Approximate values from a learned model (not simulated directly).

ML-r²SCAN run on Tl/Al₂O₃ interface (remark: a learned potential made the glass) finished: rigid work of separation = 0.3 J/m^2